Output of a DFT surrogate for real and hypothetical materials (not first-principles results):

[ML-DFT-r2SCAN] SrSc₂Si₃O₁₀ in P2₁/m, No. 11: vibrational free energy (100 K) = 86 meV/atom
[ML-DFT-r2SCAN] double perovskite NaBa₂IO₆: vibrational free energy (100 K) = 56 meV/atom
[ML-r²SCAN+U] LiFeSb₂O₇ in P2₁, No. 4: vibrational free energy (100 K) = 72 meV/atom
[ML-r²SCAN+U] NCrO4 in I4122: vibrational free energy (100 K) = 96 meV/atom
[ML-DFT-r2SCAN] Na₆(SO₄)₂BrF in Cmcm, No. 63: vibrational free energy (100 K) = 67 meV/atom
[ML-DFT-r2SCAN] Y₂RhPO₇ in Imma, No. 74: vibrational free energy (100 K) = 77 meV/atom
[ML-DFT-r2SCAN] K₂Pt(CN)₄ in Pccn, No. 56: vibrational free energy (100 K) = 85 meV/atom
[ML-DFT-r2SCAN] YFeF6 in R-3: vibrational free energy (100 K) = 46 meV/atom